Surrogate-model predictions

## tetragonal SrTiO3, interstitial F atom as a nearest neighbour of Ca on the Ti sublattice
estimated HSE06 results
binding energy of the complex formed via Ca_Ti(0) + F_i(-1) → Ca_Ti–F_i(-1): 1.03 eV

## sapphire (Al2O3), single Lu atom replacing Al next to the S-on-O substitution
estimated HSE06 results
association energy for Lu_Al(0) + S_O(0) → Lu_Al–S_O(0): 0.09 eV

## β-Ga2O3, interstitial Ni next to interstitial Ni
estimated HSE06 results
binding energy (attraction positive) for Ni_i(+1) + Ni_i(+1) → Ni_i–Ni_i(+2): -0.23 eV

## bulk 2H-MoS2, complex of the H_i defect and interstitial F at nearest-neighbour separation
surrogate HSE06 results
energy released by the reaction F_i(-1) + H_i(+1) → F_i–H_i(0): 0.95 eV

## wurtzite AlN [P63mc], Fe on the Al site paired with interstitial Li
surrogate HSE06 results
binding energy (attraction positive) for Fe_Al(-1) + Li_i(+1) + e⁻ → Fe_Al–Li_i(-1): 1.16 eV

## hexagonal La2O3 [P-3m1], Ca_La-Y_La complex
ML-HSE06 results
binding energy (positive if they attract) (Ca_La(-1) + Y_La(0) → Ca_La–Y_La(-1)): 0.08 eV

## Hf0.5Zr0.5O2 in hafnia's polar orthorhombic form, with Hf and Zr in alternate (001) planes, S_O-Sb_Zr pair
ML-HSE06 results
binding energy (positive if they attract) (S_O(0) + Sb_Zr(-1) → S_O–Sb_Zr(-1)): 0.59 eV

## monoclinic HfO2 [P21/c], Sc at a site normally held by Hf directly beside Ta occupying one Hf site
ML-estimated HSE06 results
binding energy (positive if they attract) (Sc_Hf(-1) + Ta_Hf(0) → Sc_Hf–Ta_Hf(-1)): 0.06 eV

## zinc-blende ZnSe, one Fe atom in an interstitial position next to a single Sc atom replacing Zn
surrogate HSE06 results
binding energy (positive if they attract) (Fermi level at the valence band's top): -0.67 eV

## diamond-cubic Ge [Fd-3m], C_Ge substitutional defect paired with the Nb-on-Ge substitution at nearest-neighbour distance
ML-HSE06 results
binding energy for C_Ge(0) + Nb_Ge(-1) → C_Ge–Nb_Ge(-1): 0.62 eV

## silicon, Ag on Si's site next to interstitial Fe
ML-HSE06 results
defect-pair binding energy for Ag_Si(0) + Fe_i(0) → Ag_Si–Fe_i(0): 1.07 eV

## wurtzite GaN, nearest-neighbor pair of a Be_i interstitial and Nb substituting for Ga
surrogate HSE06 results
energy released by the reaction Nb_Ga(+1) + Be_i(+2) → Nb_Ga–Be_i(+3): -0.73 eV

## cubic Y2O3, nearest-neighbour pair of Nb substituting for Y and the Si-on-Y substitution
ML-estimated HSE06 results
fixed-charge binding energy (q = -2): 0.69 eV

## bulk 2H-WSe2, single Sr atom replacing W immediately neighbouring Re at a site normally held by W
ML-predicted HSE06 results
binding energy of the pair in charge state 0: 0.7 eV

## zircon-type HfSiO4, P at a site normally held by Si and one F atom in place of a host O atom on neighbouring sites
estimated HSE06 results
charge-conserving binding energy for F_O(-1) + P_Si(-1) → F_O–P_Si(-2): 1.15 eV

## zinc-blende GaP [F-43m], W replacing a Ga atom beside Mg at a Ga site
estimated HSE06 results
defect-pair binding energy for Mg_Ga(-1) + W_Ga(+1) → Mg_Ga–W_Ga(0): 0.43 eV

## wurtzite ZnO [P63mc], B-on-Zn substitution next to an interstitial F atom
estimated HSE06 results
neutral binding energy: 2.87 eV

## cubic BN, Mo_B substitution paired with a tungsten atom occupying a boron site
ML-predicted HSE06 results
energy gain upon Mo_B(0) + W_B(-1) → Mo_B–W_B(-1): 2.15 eV

## bixbyite Sc2O3, nearest-neighbour configuration of an interstitial Mn atom and Zr on the Sc sublattice
ML-HSE06 results
energy released by the reaction Zr_Sc(+1) + Mn_i(+1) → Zr_Sc–Mn_i(+2): -0.1 eV

## bixbyite In2O3, Hf occupying one In site adjacent to an extra Co atom between lattice sites
estimated HSE06 results
binding energy with the Fermi level at the host's own trapped hole's level: -1.39 eV

## rhombohedral LaAlO3, 1NN complex of Sr substituting for La with a single Ni interstitial
ML-predicted HSE06 results
energy lowering upon pairing, Sr_La(-1) + Ni_i(+4) → Sr_La–Ni_i(+3): 1.05 eV

## 4H-SiC, first-neighbour pair formed by the C monovacancy and P at a site normally held by C
estimated HSE06 results
binding energy (positive if they attract) (P_C(+1) + v_C(+2) → P_C–v_C(+3)): -0.5 eV

## cubic diamond (C), B on C's site next to Zn on C's site
ML-HSE06 results
binding energy (Fermi level at mid-gap): 0.14 eV

## quartz (SiO2) [P3221], nearest-neighbour pair of Ge substituting for Si and Sc on the Si sublattice
ML-estimated HSE06 results
binding energy (positive if they attract) (Ge_Si(0) + Sc_Si(0) → Ge_Si–Sc_Si(0)): 0.11 eV